Surrogate-model predictions for possibly hypothetical materials

ML-r2SCAN+rVV10 run on NdB (Cmcm) finished: bulk modulus B = 58 GPa
ML-r2SCAN+rVV10 run on NaSiB6 (Cmce) finished: bulk modulus B = 157 GPa
ML-r2SCAN+U run on SrCa7Mn6Ti2O24 (I4/mcm) finished: bulk modulus B = 188 GPa
ML-PBEsol run on Mg3TcN4 (C2/m) finished: bulk modulus B = 167 GPa
ML-r2SCAN+U run on CaMnSiO5 (P-1) finished: bulk modulus B = 137 GPa
ML-r2SCAN run on Mn2Al3Cu5Ni10 (P-1) finished: bulk modulus B = 179 GPa
ML-r2SCAN run on Sc8Ti7Si2O30 (P2_1) finished: bulk modulus B = 176 GPa
ML-PBEsol run on MgSc2Se3 (Immm) finished: bulk modulus B = 82 GPa
ML-r2SCAN run on Hf3Mg9CoRh26 (P63/mmc) finished: bulk modulus B = 183 GPa
ML-r2SCAN run on Sc2HfTlP2S2 (P6_3/mmc) finished: bulk modulus B = 75 GPa
ML-r2SCAN+D4 run on La6Sb5S (C2/m) finished: bulk modulus B = 59 GPa
ML-r2SCAN run on SiAg48HgPdS26 (Pbam) finished: bulk modulus B = 51.8 GPa
ML-r2SCAN+rVV10 run on VTh4MgSb2 (I4/mcm) finished: bulk modulus B = 77 GPa
ML-r2SCAN+U run on RhTi23O48 (Cm) finished: bulk modulus B = 188 GPa
ML-r2SCAN run on Hf3In2N (P-3m1) finished: bulk modulus B = 130 GPa
ML-r2SCAN run on Ta2Ga3TcPt3F3 (Immm) finished: bulk modulus B = 121 GPa